Surrogate-model predictions

β-Ga2O3 (C2/m), Li on Ga's site next to Sr on Ga's site by ML-HSE → E_b (Fermi level at the host's own trapped hole's level, isolated defects minus complex) 1.54 eV
germanium, Au-P pair (Au_Ge–P_Ge) by ML-HSE (remark: shallow levels aren't counted) → E_c − ε(1−/0) 0.31 eV
InGaZnO4 (P2/m), As on O's site next to O on In's site, an ordered alloy by estimated HSE (remark: shallow levels aren't counted) → ε(1−/0) − E_v 2.54 eV
polar orthorhombic hafnium dioxide (Pca21), Sc-Cu pair (Sc_Hf–Cu_i) by estimated HSE (remark: shallow levels aren't counted) → ε(1+/2+) − E_v 0.75 eV